Estimates, from a fitted model

compound | ML-estimated Debye temperature Θ_D [K]
Ti₁.₄Ge₀.₆Al₂₀.₂: 453
GeW2S8: 195
LuAl₁.₈₄Si₀.₁₆Pd₅: 312
Sr₂Si₉AgRu₂: 427
YbI₂: 120
Al₂Pd: 356
W₅Bi₂.₆₇B₀.₃₃: 230
Ga2.1EuAl1.9: 299
S₃Cl₂O (Cc, #9): 169
ScPb3: 126
Mn₂S: 395
Al₀.₆Hg₀.₄: 216
MnAl₂Li₅: 414
Ti6Mn16Pt7: 334
SrB0.94Al0.06Ge (P6/mmm): 339
Sr₂CuSe₃: 230
CsAg₀.₉₅K₀.₀₅Sb₂: 139
BaPPt₃: 182
TaY2 (P63/mmc): 223
AlCu4: 343
Hf₃Zr₂Ga₀.₅₃Ge₃: 337
Ga₁.₈Al₀.₂Bi (P6₃/mmc, #194): 163
NaBr₀.₆Cl₀.₄H₄O₂: 287
ScCoPS: 448